ML-r²SCAN+rVV10 gives the (110) surface of SiSnGe2S6 [P21/c] (from the bulk band edges) an ionization potential (IP) of 5.7 eV.

ML-HSE06 hybrid DFT gives IrPa₃O₉(100) [C2/c, no. 15] (from the bulk band edges) an ionization potential (IP) of 5.7 eV.

ML-HSE06 hybrid DFT predicts that ordered Ba₀.₅Sr₀.₅C₂(110) [I4/mmm, no. 139] (from the bulk band edges) has an ionization potential (IP) of 4.9 eV.

ML-HSE06 hybrid DFT predicts that the (10-11) surface of Sr2BiSbO6 [R-3] (from the bulk band edges) has an ionization potential (IP) of 4.0 eV.

ML-HSE06 hybrid DFT gives Ba₂BiInSe₅(130) [Cmc2₁, no. 36] (from the bulk band edges) an ionization potential (IP) of 5.3 eV.

ML-HSE06 hybrid DFT gives ZnHg₂Se₃(100) [Imm2, no. 44] (from the bulk band edges) an ionization potential (IP) of 5.8 eV.

ML-r²SCAN+rVV10 gives K₂ZnGeS₄(101) [I4̄, no. 82] (from the bulk band edges) an ionization potential (IP) of 5.0 eV.

ML-HSE06 hybrid DFT gives CaO(100) [Pnma, no. 62] (from the bulk band edges) an ionization potential (IP) of 4.6 eV.

ML-r²SCAN+U predicts that Mn(SO₃)₂(101̄) [P2₁/c, no. 14] (from the bulk band edges) has an ionization potential (IP) of 8.6 eV.

ML-HSE06 hybrid DFT gives the (010) surface of Al2Te2S [C2221] (from the bulk band edges) an ionization potential (IP) of 6.4 eV.

ML-r2SCAN meta-GGA gives CsCrO₃F(010) [Cc, no. 9] (from the bulk band edges) an ionization potential (IP) of 7.4 eV.

ML-r2SCAN meta-GGA gives LaRhO₃(100) [P4₃2₁2, no. 96] (from the bulk band edges) an ionization potential (IP) of 4.1 eV.

ML-HSE06 hybrid DFT predicts that CuMoO₄(11̄1) [P1̄, no. 2] (from the bulk band edges) has an ionization potential (IP) of 8.5 eV.

ML-r2SCAN meta-GGA predicts that cotunnite SrF₂(001) (from the bulk band edges) has an ionization potential (IP) of 7.5 eV.

ML-r2SCAN meta-GGA predicts that the (0001) surface of BaAl(BO3)F2 [P63/m] (from the bulk band edges) has an ionization potential (IP) of 6.7 eV.

ML-r2SCAN meta-GGA gives Sc₂TeO₆(102) [I4̄2m, no. 121] (from the bulk band edges) an ionization potential (IP) of 7.4 eV.

ML-HSE06 hybrid DFT gives Ca₂InSbS₅(010) [Pnma, no. 62] (from the bulk band edges) an ionization potential (IP) of 5.3 eV.

ML-r2SCAN meta-GGA predicts that Zn₄Al₆O₁₃(110) [I4̄3m, no. 217] (from the bulk band edges) has an ionization potential (IP) of 7.6 eV.

ML-HSE06 hybrid DFT predicts that the (010) surface of La2YTaO7 [Cmcm] (from the bulk band edges) has an ionization potential (IP) of 6.7 eV.

ML-HSE06 hybrid DFT predicts that Al₃TaW₃N₈(101̄2) [P6₃/mmc, no. 194] (from the bulk band edges) has an ionization potential (IP) of 4.5 eV.

ML-r²SCAN+rVV10 gives Mg₄Ga₄SnSe₁₂(100) [P4̄2₁c, no. 114] (from the bulk band edges) an ionization potential (IP) of 6.2 eV.

ML-HSE06 hybrid DFT predicts that N₆O₇(SO₄)₂(010) [Ccc2, no. 37] (from the bulk band edges) has an ionization potential (IP) of 9.0 eV.

ML-r2SCAN meta-GGA gives K₂BeF₄(102) [Pnma, no. 62] (from the bulk band edges) an ionization potential (IP) of 7.9 eV.

ML-r2SCAN meta-GGA gives FeCrNbO₆(110) [P4₂nm, no. 102] (from the bulk band edges) an ionization potential (IP) of 6.5 eV.